Q: What does ML-HSE06 + spin-orbit coupling give for a ZnₓCd₁₋ₓSe (x = 0.125)/MgTe heterostructure, coherently strained to (001)-oriented Zn₀.₃₇₅Cd₀.₆₂₅Se (remark: this method failed a lab check)?
A: The hole barrier from the first layer into the second is -0.36 eV.

Task: estimate the ML-r²SCAN with HSE06 band edges result for a V_Lu center in CsLuZnS₃ (Cmcm, #63) (remark: further charges may be stable).
Answer: transition level above valence band (0/-1) 0.92 eV

Task: estimate the ML-r²SCAN with hybrid band edges result for amorphous Tb2O3 on Ge (remark: a learned potential made the glass; this method failed a lab check; 4f levels left out).
Answer: electron barrier 2.35 eV

Q: What does ML-r²SCAN+rVV10 with HSE06 band edges give for GeSe (100) covered by NiF₂ (100)?
A: The valence offset (film less substrate) is -3.85 eV.